- GaAs/GaAs0.8125Sb0.1875 on In0.0625Ga0.9375P(001): ML-HSE06+SOC (remark: this method failed a lab check) hole barrier from GaAs into GaAs₀.₈₁₂₅Sb₀.₁₈₇₅ -0.33 eV